Learned estimates of DFT results for known or invented materials (not simulated directly).

Formula, Space group, System, Method, Remark, Result
SrCaHf2O6, Pmc2_1, -, ML-DFT-r2SCAN, -, largest thickness-shear coupling k² 0.6 %
Ba3Ir2H12, P-3m1, Ir vacancy, ML-DFT-HSE06, further charges may be stable, transition level ε(−1/0) measured down from the CBM 0.97 eV
La3Al3Ge2, C2/m, -, ML-DFT-r2SCAN, -, rms band velocity at the Fermi level 3.64 ×10⁵ m/s
AgCd2AlS4, I-42m, -, ML-DFT-r2SCAN, -, highest phonon frequency ω_max 458 cm-1
La2Pt3Ge, R-3m, -, ML-DFT-r2SCAN, -, imaginary part of the interband dielectric function at 1.5 eV 23.0
LaHfAu6, Pmm2, -, ML-DFT-r2SCAN, -, reflectivity at 450 nm 43.4 %
Sr2Ir2GaSn3, Cm, -, ML-DFT-r2SCAN, -, imaginary part of the interband dielectric function at 1.5 eV 16.4
NaCo4Ag3Pd4O16, C2/m, 300 K, ML-r2SCAN+U, -, lattice thermal conductivity at a grain size of 100 nm 6.5 W/m-K
Ti3Ru4Sc, P4/mmm, -, ML-DFT-r2SCAN, "probably metallic, and in good metals electrons carry most of the heat", "κph,min 1.26 W/m-K"
HfCuSi, Pnma, -, ML-DFT-r2SCAN, -, longitudinal sound velocity vL 5.39 km s⁻¹
HoTi31C31H, C2/m, (100) surface, ML-DFT-r2SCAN, -, scalar surface stress ½ Tr f (positive if tensile) 2.61 N/m
LiNbCrO6(110) slab, P-42_1m, -, ML-DFT-r2SCAN, -, scalar surface stress ½ Tr f (positive if tensile) 0.40 N/m
NbV2Se2S4, P3m1, -, ML-r2SCAN+rVV10, -, density of states at the Fermi level 0.228 per eV per atom
Sc2SmPd5, P-42m, -, ML-DFT-r2SCAN, -, real part of the dielectric function at 633 nm 2.2
CaMo2Nb4, I4/mmm, -, ML-DFT-r2SCAN, -, imaginary part of the interband dielectric function at 0.5 eV 84
PtAl3, I4/mmm, -, ML-DFT-r2SCAN, -, phonon free energy at 200 K 23.4 meV atom⁻¹
TlAsO3, P21/c, -, ML-r2SCAN shifted to the HSE06 gap, -, Vd 25.7
silver chromium disulfide, R3m, 300 K, ML-DFT-r2SCAN, -, lattice component of thermal conductivity (κl) 2.07 W/m-K
Ir15H21GaO3, P2_1, -, ML-DFT-HSE06, -, predicted Eg (with SOC) 0.09 eV
RuAl(110) bonded to orthorhombic perovskite-type YAlO3(001), -, -, ML-r2SCAN+rVV10, -, interface spacing 1.79 Å
BaCa2MgIr, P4/mmm, -, ML-DFT-r2SCAN, -, transport spin polarization -3 %
CoPS2, R-3m, -, ML-DFT-r2SCAN, -, minimum unscreened plasma frequency 1.63 eV
K3Sc3InPbBr15, P42/n, -, ML-r2SCAN+rVV10 shifted to the HSE06 gap, -, direct absorption edge (α = 10 μm⁻¹) 3.79 eV
Ni2GeSi, P21/c, -, ML-DFT-r2SCAN, -, ρλ 15.2 ×10⁻¹⁶ Ω m²
YSBr, Pnma, -, ML-r2SCAN shifted to the HSE06 gap + spin-orbit coupling, -, refractive index nc at 589 nm 2.17
Ti2V5ZnW4, Fm-3m, -, ML-DFT-r2SCAN, -, ⟨ωph⟩ 187 cm-1
GaHO2, R-3m, (10-11) surface, ML-DFT-r2SCAN, -, occupied surface-state level above the bulk VBM 0.381 eV
SnBiO2Cl, Cmcm, -, ML-DFT-r2SCAN, -, magnetic moment 0.000 μ_B/atom
Ti2Ir2Bi, P4/mbm, -, ML-DFT-r2SCAN, -, bare intraband plasma frequency ħω_p 4.07 eV
BaAlSiO4F, P-1, -, ML-DFT-r2SCAN, -, constant-volume specific heat capacity at 298 K 0.502 kJ/(kg K)
CuBe3InO5, R3m, -, ML-DFT-PBEsol, -, E 213 GPa
SrAuSi2, Cmcm, -, ML-DFT-r2SCAN, -, highest plasma frequency ωp in any direction 5.54 eV